{"formula": "orthorhombic Cs2SbAs2", "sg": "Fmmm", "xc": "ML-HSE06 hybrid DFT", "predicted bandgap energy [eV]": 0.87}
{"formula": "Gd2BiO2(101) [I4/mmm]/LaNbO4(010) [C2/c] interface", "xc": "ML-r2SCAN+rVV10 with HSE06 band edges", "remark": "this method failed a lab check; 4f levels left out", "Schottky barrier to the conduction band [eV]": 0.64}
{"formula": "triclinic Lu2Mn3O6", "sg": "P-1", "xc": "ML-r2SCAN meta-GGA", "predicted bandgap energy [eV]": 1.61}
{"formula": "crystalline NbAlN2 electrode on a-ZrO2", "xc": "ML-r2SCAN meta-GGA", "remark": "a learned potential made the glass", "work of separation W_sep without relaxation [J/m2]": 3.12}
{"formula": "orthorhombic V2MoO8", "sg": "Cmm2", "case": "(0 0 1) slab, from the bulk band edges", "xc": "ML-HSE06 hybrid DFT", "valence band maximum below the vacuum level [eV]": 8.81}
{"formula": "tetragonal Sc2TiAl6", "sg": "I4_1/amd", "xc": "ML-r2SCAN meta-GGA", "plasma frequency ω_p [eV]": 3.51}
{"formula": "BaSnO3(100) [Pm-3m] covered by Bi2Se3O10(11-1) [C2/c]", "xc": "ML-r2SCAN+rVV10", "remark": "this method failed a lab check", "separation work [J/m2]": 0.93}
{"formula": "tetragonal Bi2SeTe2", "sg": "P4/nmm", "case": "Li at an interstitial site (Li_i), in the growth that favours it most", "xc": "ML-r2SCAN+rVV10 with HSE06 band edges", "remark": "further charges may be stable", "formation energy with the Fermi level at midgap [eV]": 0.19}
{"formula": "monoclinic La6Sc3Si3AsO22", "sg": "P2_1/c", "xc": "ML-r2SCAN meta-GGA", "bulk modulus K [GPa]": 146}
{"formula": "In0.75Ga0.25Sb/In0.375Al0.625Sb on In0.125Al0.875Sb(001)", "xc": "ML-HSE06 with spin–orbit coupling", "remark": "this method failed a lab check", "valence band step from In0.375Al0.625Sb to In0.75Ga0.25Sb [eV]": 0.37}
{"formula": "monoclinic GeIrSe", "sg": "P2_1", "case": "As substituting for Se (As_Se), in the growth that favours it most", "xc": "ML-r2SCAN with HSE06 band edges", "remark": "further charges may be stable", "formation energy with the Fermi level at midgap [eV]": 0.52}
{"formula": "tetragonal La4As2O4Se5", "sg": "I-42m", "xc": "ML-r2SCAN meta-GGA", "ε_s": 29.1}